ML estimates for materials that may not exist:

We ran ML-r2SCAN on the (100) surface of Mg3B6C8 in C2221 and found that its surface energy is 1.49 J/m2.
We ran ML-r2SCAN on BaAl2P4S14 in P-1 and found that its shear modulus is 11.2 GPa.
When 1L-WSSe (Se side down) supported on NiSi2(110) is calculated with ML-r2SCAN+rVV10, the unrelaxed work of separation is 0.36 J/m².
We ran ML-r2SCAN+rVV10 on amorphous B34F23Zr27N16 at 1.733 g/cm³ (remark: a learned potential made the glass) and found that its Young's modulus is 111 GPa.
When the dilute limit of Sn doping in Ir in Fm-3m is calculated with ML-r2SCAN, the heat of solution from its element is 0.57 eV.
We ran ML-r2SCAN on Hf12Zr4Ti3Si4SnO48 in C2/c (remark: without LO-TO splitting) and found that its top optical phonon is 923 cm-1.
When the GeSn (12.5% Sn)/SiGe (37.5% Ge) heterojunction, coherently strained to (110)-oriented Si is calculated with ML-HSE06+SOC (remark: this method failed a lab check), the electron barrier from the first layer into the second is 0.22 eV.
When 1L-WSSe (S side down) supported on PdTe2 is calculated with ML-r2SCAN+rVV10 with HSE06 band edges (remark: this method failed a lab check), the electron barrier is 0.77 eV.
We ran ML-r2SCAN on Mo12In9Sc4Tm2C9 in P312 and found that its plasma frequency is 2.49 eV.
We ran ML-r2SCAN+rVV10 on bilayer AgBiP2Se6 (remark: this method failed a lab check) and found that its work of separation is 0.262 J/m².
We ran ML-r2SCAN with HSE06's shift on amorphous 41Ta2O5-29.9Nb2O5-29.1HfO2 (mol%) (remark: a learned potential made the glass; this method failed a lab check) and found that its predicted Tauc gap is 4.38 eV.
We ran ML-r2SCAN+rVV10 on Sn2CuRh2Ti2Li in R3m and found that its shear modulus is 48.9 GPa.